crystal & symmetry & theory & remark & magnetisation [T] \\
\hline
ErMn4S8 & C2/m, #12 & ML-DFT (r2SCAN) & 4f moments left out & 0.274 \\
Ca4CoRe2PC2 & P4/nmm & ML-DFT (r2SCAN) & - & 0.011 \\